| Crystal | Space group | Case | Method | Remark | Result |
|---|---|---|---|---|---|
| Mn3HfS8 | P-3m1 | - | ML-r²SCAN+rVV10 | - | bulk modulus 37.1 GPa |
| Ta3Pt | P4_2/n | Ta vacancy diffusion, path: the easiest | ML-r²SCAN on a learned potential's paths | - | migration barrier 1.52 eV |
| In0.5Al0.5As/In0.0625Al0.25Ga0.6875As0.75P0.25 on InP(001) | - | - | ML-HSE06 + SOC | this method failed a lab check | hole barrier from the first layer into the second -0.26 eV |
| amorphous As85Mg15 oxynitride with 19% N | - | - | ML-HSE | a learned potential made the glass | predicted gap with tail states 3.56 eV |
| Fe(C4H8O2)Br2·2H2O | P21/c | (010) surface | ML-r²SCAN+rVV10 | - | surface energy 0.20 J/m2 |
| Ba2ThHf6O16 | R-3 | - | ML-r²SCAN | - | shear modulus 81 GPa |
| crystalline IrNi on HfSiO4, with 2 interfacial O atoms per nm² | - | - | ML-r²SCAN | a learned potential made the glass | unrelaxed work of separation 0.98 J/m² |
| Hf20Sc9Sb3Au4 | Amm2 | - | ML-r²SCAN | - | bulk modulus 106 GPa |